Crystal & Symmetry & Functional & Remark & Predicted band gap [eV] \\
\hline
tetragonal BaPrC$_4$ & No. 141 & ML-r2SCAN & 4f levels left out & 0.00 \\